# ML estimates for real and hypothetical materials

- Sr2ZnSbO6 (space group R-3): ML-DFT (r2SCAN) plasma energy ħω_p 2.0 eV
- KAuBiBr (space group P-3m1): ML-r²SCAN+rVV10 plasma energy ħω_p 1.7 eV
- CuAg₁₂PdRhAu (space group P4/mmm): ML-DFT (r2SCAN) plasma energy ħω_p 6.0 eV
- Ti₂VAl (space group Cmcm): ML-DFT (r2SCAN) plasma energy ħω_p 2.0 eV
- Sc₆Co₂Al (space group Immm): ML-DFT (r2SCAN) plasma energy ħω_p 1.5 eV
- HfCr4Sn6As7 (space group P3m1): ML-DFT (r2SCAN) plasma energy ħω_p 2.7 eV
- BaZnAgBr (space group R3̄m): ML-DFT (r2SCAN) plasma energy ħω_p 2.8 eV
- Al₃Ag₇Au (space group R32): ML-DFT (r2SCAN) plasma energy ħω_p 6.0 eV
- FePd₈ (space group I4/mmm): ML-DFT (r2SCAN) plasma energy ħω_p 5.8 eV
- Au₅In₃ (space group Cmcm): ML-DFT (r2SCAN) plasma energy ħω_p 5.8 eV
- Ca₆Cu₂Al (space group Immm): ML-DFT (r2SCAN) plasma energy ħω_p 2.3 eV
- ScZn10Fe12IrRh (space group P4/mbm): ML-DFT (r2SCAN) plasma energy ħω_p 3.7 eV
- Zr₂Rh₆B (space group Fm3̄m): ML-DFT (r2SCAN) plasma energy ħω_p 4.5 eV
- HfAlC (space group P63/mmc): ML-DFT (r2SCAN) plasma energy ħω_p 4.8 eV
- TaVCoIr (space group I4̄m2): ML-DFT (r2SCAN) plasma energy ħω_p 3.9 eV
- Hf4SnC2Zn (space group P-6m2): ML-DFT (r2SCAN) plasma energy ħω_p 4.1 eV